Approximate values from a learned model

FHgI [P2_1/m] / ML-r²SCAN+rVV10 / effective mass of holes 0.93 mₑ
AlNbO4 [F-43m] / ML-r²SCAN / effective mass of holes 3.02 mₑ
Cs2P2Se6 [Immm] / ML-r²SCAN+rVV10 / effective mass of holes 1.22 mₑ
Bi2K3LaO6 [P-3m1] / ML-r²SCAN / effective mass of holes 2.87 mₑ